Machine-learning estimates

Task: estimate the ML-r²SCAN result for Mg₃Si₂O₆(OH)₂·2H₂O in #9.
Answer: estimated bandgap 5.40 eV

Q: What does ML-HSE06 give for manganese hexafluorozirconate (MnZrF₆) in #225?
A: The estimated bandgap is 6.04 eV.

Q: What does ML-r2SCAN+rVV10 with HSE06 band edges give for monolayer HfSe2 on Re(0001) (remark: this method failed a lab check)?
A: The n-type SBH is 0.21 eV.

Task: estimate the ML-r²SCAN result for Li5AgF6 in R-3m.
Answer: hole mass 5.1 mₑ